Estimated by a model fitted to DFT

Task: estimate the ML-predicted r2SCAN+rVV10 result for P63/mmc Cd(0001) on Cmcm BaPdS2(110) (remark: this method failed a lab check: work of separation).
Answer: work of interfacial separation 0.58 J m⁻²

Q: What does ML-predicted r2SCAN+rVV10 give for an orthorhombic ditungsten carbide (010)/hexagonal AuSn(10-10) stack?
A: The work of interfacial separation is 2.78 J m⁻².

Q: What does ML-predicted r2SCAN+rVV10 give for Cmcm FeAl6(111) on Pm-3m FeNi3(100)?
A: The work of interfacial separation is 4.44 J m⁻².

Task: estimate the ML-predicted r2SCAN+rVV10 result for Im-3m Li(100) on P63/mmc Zr3Al3C5(0001).
Answer: work of interfacial separation 1.77 J m⁻²

Task: estimate the ML-predicted r2SCAN+rVV10 result for a titanium disilicide (010) (Cmcm)/tetragonal MnIr(112) stack.
Answer: work of interfacial separation 3.92 J m⁻²

Q: What does ML-predicted r2SCAN+rVV10 give for an orthorhombic SrSn(111)/orthorhombic scandium monogermanide (111) stack?
A: The work of interfacial separation is 1.22 J m⁻².

Q: What does ML-predicted r2SCAN+rVV10 give for a rhombohedral HgIn(10-14)/α-SnWO4(010) stack (remark: this method failed a lab check: work of separation)?
A: The work of interfacial separation is 0.54 J m⁻².

Q: What does ML-predicted r2SCAN+rVV10 give for a MAX-phase Ti2GaN(10-10)/cubic MgSe2(110) stack (remark: this method failed a lab check: work of separation)?
A: The work of interfacial separation is 1.89 J m⁻².

Q: What does ML-predicted r2SCAN+rVV10 give for a cubic Co2MnSi(111)/cubic barium fluoride (110) stack (remark: this method failed a lab check: work of separation)?
A: The work of interfacial separation is 0.71 J m⁻².

Task: estimate the ML-predicted r2SCAN+rVV10 result for a cubic Pd3Sn(100)/cubic magnesium aluminate (100) stack (remark: this method failed a lab check: work of separation).
Answer: work of interfacial separation 1.39 J m⁻²

Q: What does ML-predicted r2SCAN+rVV10 give for a hexagonal holmium(0001)/cubic dititanium carbide (110) stack?
A: The work of interfacial separation is 3.63 J m⁻².

Q: What does ML-predicted r2SCAN+rVV10 give for an orthorhombic Pd2B(010)/face-centered cubic silver(111) stack?
A: The work of interfacial separation is 2.17 J m⁻².

Task: estimate the ML-predicted r2SCAN+rVV10 result for a cubic LaPb3(100)/tetragonal Ti5Se4(110) stack.
Answer: work of interfacial separation 1.04 J m⁻²

Q: What does ML-predicted r2SCAN+rVV10 give for Fm-3m LuS(100) on Pm-3m TiTc(110)?
A: The work of interfacial separation is 2.31 J m⁻².

Task: estimate the ML-predicted r2SCAN+rVV10 result for a cubic SrTl(100)/tetragonal AlInAs2(112) [zincblende (110)] stack (remark: this method failed a lab check: work of separation).
Answer: work of interfacial separation 1.33 J m⁻²

Task: estimate the ML-predicted r2SCAN+rVV10 result for a CsCl-type LiTl(111)/hcp osmium(10-11) stack.
Answer: work of interfacial separation 3.09 J m⁻²

Q: What does ML-predicted r2SCAN+rVV10 give for I4/mcm Hf2Ge(101) on R-3c Ti2O3(01-12)?
A: The work of interfacial separation is 2.25 J m⁻².

Task: estimate the ML-predicted r2SCAN+rVV10 result for a MAX-phase Zr2InN(0001)/hexagonal Zr5Al3C(0001) stack.
Answer: work of interfacial separation 3.51 J m⁻²

Task: estimate the ML-predicted r2SCAN+rVV10 result for a cubic LuMg(100)/hexagonal YGa2(0001) stack.
Answer: work of interfacial separation 3.03 J m⁻²

Task: estimate the ML-predicted r2SCAN+rVV10 result for a tetragonal titanium trialuminide (001)/cubic tantalum carbide (100) stack.
Answer: work of interfacial separation 2.72 J m⁻²

Q: What does ML-predicted r2SCAN+rVV10 give for an orthorhombic ditungsten carbide (010)/tin selenide (100) (Pnma) stack (remark: this method failed a lab check: work of separation)?
A: The work of interfacial separation is 2.08 J m⁻².

Q: What does ML-predicted r2SCAN+rVV10 give for Fd-3m LaMg2(100) on Pm-3m CsAu(100) (remark: this method failed a lab check: work of separation)?
A: The work of interfacial separation is 1.39 J m⁻².

Q: What does ML-predicted r2SCAN+rVV10 give for a tetragonal CoPt(101)/tetragonal iron palladium (001) stack?
A: The work of interfacial separation is 4.7 J m⁻².

Task: estimate the ML-predicted r2SCAN+rVV10 result for an orthorhombic Y4C5(110)/orthorhombic aluminum titanate (011) stack (remark: this method failed a lab check: work of separation).
Answer: work of interfacial separation 1.15 J m⁻²

Task: estimate the ML-predicted r2SCAN+rVV10 result for a tetragonal copper dialuminide (101)/orthorhombic chromium monoboride (111) stack.
Answer: work of interfacial separation 3.07 J m⁻²

Task: estimate the ML-predicted r2SCAN+rVV10 result for a tetragonal Pt3Ge(112)/tetragonal Ga2AsP(112) [zincblende (110)] stack (remark: this method failed a lab check: work of separation).
Answer: work of interfacial separation 2.02 J m⁻²

Task: estimate the ML-predicted r2SCAN+rVV10 result for a hexagonal aluminum diboride (0001)/cubic LaRu2(111) stack.
Answer: work of interfacial separation 3.56 J m⁻²

Task: estimate the ML-predicted r2SCAN+rVV10 result for cerium(001) on a zinc metatitanate (10−14) substrate (remark: this method failed a lab check: a work of adhesion's change between two substrates).
Answer: work of separation (WoS) 2.29 J m⁻²

Q: What does ML-predicted r2SCAN+rVV10 give for Fm-3m TaC(100) on Fd-3m C(111) (remark: this method failed a lab check: work of separation)?
A: The work of interfacial separation is 3.95 J m⁻².

Task: estimate the ML-predicted r2SCAN+rVV10 result for F-43m SiC(110) on Pmn21 Ag3PSe4(010).
Answer: work of interfacial separation 1.25 J m⁻²

Q: What does ML-predicted r2SCAN+rVV10 give for Cmcm VB(010) on P63/mmc La(0001)?
A: The work of interfacial separation is 2.96 J m⁻².

Q: What does ML-predicted r2SCAN+rVV10 give for a NaTl-type LiGa(110)/antiperovskite Ti3AlC(100) stack?
A: The work of interfacial separation is 2.13 J m⁻².